Estimates for ideal, clean interfaces

Compound	Method	Remark	Work of interfacial separation [J/m2]
Ti (10-10) (P63/mmc)/Si2CN4 (100) (Aea2)	estimated r²SCAN+rVV10	this method failed a lab check: work of separation	2.9
R-3m B6P(10-11) on I-42d CdSnAs2(110)	estimated r²SCAN+rVV10	-	2.5
Cmcm CaAg(010) on R-3c Al2O3(0001)	estimated r²SCAN+rVV10	this method failed a lab check: work of separation	2.3
Mo3Si (100) (Pm-3n)/Ti3Se4 (11-20) (P63/m)	estimated r²SCAN+rVV10	-	1.9
MoO2 (100) (P42/mnm)/Cu3Sn (100) (Pmmn)	estimated r²SCAN+rVV10	-	1
Ti2InN (0001) (P63/mmc)/MnPt (001) (P4/mmm)	estimated r²SCAN+rVV10	-	4.3
I4/mmm Gd2BiO2(103) on P21/m Nb2Se3(10-1)	estimated r²SCAN+rVV10	-	0.9
TiTc (110) (Pm-3m)/LaZn5 (11-21) (P6/mmm)	estimated r²SCAN+rVV10	-	3.1
Co2FeAl (110) (Fm-3m)/NaCl (100) (Fm-3m)	estimated r²SCAN+rVV10	this method failed a lab check: work of separation	0.4
I4/mmm NbGa3(001) on I-42d CuAlSe2(110)	estimated r²SCAN+rVV10	this method failed a lab check: work of separation	1.3
VTc (110) (Pm-3m)/MgH2 (110) (P42/mnm)	estimated r²SCAN+rVV10	this method failed a lab check: work of separation	2.2
ZrNi3 (10-10) (P63/mmc)/V (100) (Im-3m)	estimated r²SCAN+rVV10	-	4.6
P42/mnm ZnSb2O6(100) on Pm-3m BaZrO3(100)	estimated r²SCAN+rVV10	-	1
BaTiO3 (210) (P4mm)/Bi2O2Te (103) (I4/mmm)	estimated r²SCAN+rVV10	-	1.2
Gd2BiO2 (101) (I4/mmm)/Ni (110) (Fm-3m)	estimated r²SCAN+rVV10	-	2.2
TiSi2 (021) (Cmcm)/TmMg (110) (Pm-3m)	estimated r²SCAN+rVV10	-	2.8
LuMg (100) (Pm-3m)/Pd3S (001) (Cmcm)	estimated r²SCAN+rVV10	-	4.7
Im-3m W(100) on P63/mmc Nb2GaC(10-10)	estimated r²SCAN+rVV10	-	3.1
YB6 (111) (Pm-3m)/YSe (100) (Fm-3m)	estimated r²SCAN+rVV10	-	1.1
NdCd (111) (Pm-3m)/Mg3Sb2 (0001) (P-3m1)	estimated r²SCAN+rVV10	this method failed a lab check: work of separation	1.5
Hf3AlN (001) (Cmcm)/Pt2Si (112) (I4/mmm)	estimated r²SCAN+rVV10	-	3.7
Cu (111) (Fm-3m)/Rh (110) (Fm-3m)	estimated r²SCAN+rVV10	-	3.8
SrTiO3 (100) (Pm-3m)/OsP2 (101) (Pnnm)	estimated r²SCAN+rVV10	-	1.3
Ag2F (01-11) (P-3m1)/PbTiO3 (100) (P4mm)	estimated r²SCAN+rVV10	this method failed a lab check: work of separation	1.2